Estimated by a model fitted to DFT

When an AgScO<sub>2</sub>(01-12)/Y<sub>2</sub>Si<sub>2</sub>O<sub>7</sub>(110) junction is calculated with surrogate r²SCAN+rVV10, the ideal work of separation (W<sub>sep</sub>) is 1.29 J m⁻². We ran surrogate r²SCAN+rVV10 on an IrSi(011)/TlSbTe<sub>2</sub>(11-20) junction (remark: this method failed a lab check: work of separation) and found that its ideal work of separation (W<sub>sep</sub>) is 1.07 J m⁻². When a Ta<sub>2</sub>GaC(0001)/Tl<sub>2</sub>O(0001) junction is calculated with surrogate r²SCAN+rVV10 (remark: this method failed a lab check: work of separation), the ideal work of separation (W<sub>sep</sub>) is 1.47 J m⁻². When a NiSi(011)/Nb<sub>2</sub>C(100) junction is calculated with surrogate r²SCAN+rVV10, the ideal work of separation (W<sub>sep</sub>) is 4.67 J m⁻². When an InAs(110)/BaAgP(10-12) junction is calculated with surrogate r²SCAN+rVV10, the ideal work of separation (W<sub>sep</sub>) is 1.11 J m⁻². We ran surrogate r²SCAN+rVV10 on a La<sub>2</sub>BiO<sub>2</sub>(101)/ThCu<sub>2</sub>P<sub>2</sub>(10-11) junction (remark: this method failed a lab check: work of separation) and found that its ideal work of separation (W<sub>sep</sub>) is 1.56 J m⁻². When a ScGe(010)/LaCuOSe(101) junction is calculated with surrogate r²SCAN+rVV10 (remark: this method failed a lab check: work of separation), the ideal work of separation (W<sub>sep</sub>) is 1.51 J m⁻². We ran surrogate r²SCAN+rVV10 on a Ta<sub>2</sub>Si(112)/YAg(111) junction and found that its ideal work of separation (W<sub>sep</sub>) is 3.51 J m⁻². When a ScPt<sub>3</sub>(100)/tetragonal PbTiO<sub>3</sub>(100) junction is calculated with surrogate r²SCAN+rVV10 (remark: this method failed a lab check: work of separation), the ideal work of separation (W<sub>sep</sub>) is 2.5 J m⁻². When Pm-3m RuAl(100) on Pmmn Cu3Ge(100) is calculated with surrogate r²SCAN+rVV10, the ideal work of separation (W<sub>sep</sub>) is 3.96 J m⁻². We ran surrogate r²SCAN+rVV10 on a Nb<sub>5</sub>B<sub>6</sub>(010)/ZrPtGe(001) junction and found that its ideal work of separation (W<sub>sep</sub>) is 4.09 J m⁻². When a Nb<sub>5</sub>B<sub>6</sub>(010)/tetragonal BaTiO<sub>3</sub>(100) junction is calculated with surrogate r²SCAN+rVV10 (remark: this method failed a lab check: work of separation), the ideal work of separation (W<sub>sep</sub>) is 2.98 J m⁻². When a NbPd<sub>3</sub>(001)/LiTl(100) junction is calculated with surrogate r²SCAN+rVV10, the ideal work of separation (W<sub>sep</sub>) is 2.19 J m⁻². We ran surrogate r²SCAN+rVV10 on a SbI<sub>3</sub>(0001)/Ca<sub>2</sub>AsI(0001) junction and found that its ideal work of separation (W<sub>sep</sub>) is 0.15 J m⁻². When a CoSn<sub>2</sub>(101)/IrO<sub>2</sub>(110) junction is calculated with surrogate r²SCAN+rVV10, the ideal work of separation (W<sub>sep</sub>) is 2.08 J m⁻². We ran surrogate r²SCAN+rVV10 on a Co<sub>2</sub>Si(101)/LiI(110) junction (remark: this method failed a lab check: work of separation) and found that its ideal work of separation (W<sub>sep</sub>) is 0.91 J m⁻².